crystal	theory	remark	φ_Bn [eV]
TaN (10-11) [P-62m]/tetragonal MgF2 (101) Schottky contact	ML-r²SCAN+rVV10 with HSE06 band edges	this method failed a lab check	2.79
cubic PrCd (110)/cubic CeO2 (110) Schottky contact	ML-r²SCAN+rVV10 with HSE06 band edges	this method failed a lab check; 4f levels left out	0.67
hexagonal Ti (10-10)/tetragonal CuBS2 (110) Schottky contact	ML-r²SCAN+rVV10 with HSE06 band edges	this method failed a lab check	1.22
hexagonal WN (10-10)/hexagonal AlN (10-10) Schottky contact, fit 2	ML-r²SCAN+rVV10 with HSE06 band edges	this method failed a lab check	3.02
cubic Al (111)/tetragonal ZnIn2Se4 (001) Schottky contact, fit 2	ML-r²SCAN+rVV10 with HSE06 band edges	this method failed a lab check	0.44
Fm-3m ScSe(100) on Pnma Sb2Se3(100), fit 2	ML-r²SCAN+rVV10 with HSE06 band edges	this method failed a lab check	0.03
P63/mmc Tl(0001) on P-3m1 Nd2O2Se(0001)	ML-r²SCAN+rVV10 with HSE06 band edges	this method failed a lab check; 4f levels left out	1.23
trigonal Co2AlSi2 (01-11)/rhombohedral ScBO3 (10-14) Schottky contact, fit 2	ML-r²SCAN+rVV10 with HSE06 band edges	this method failed a lab check	1.81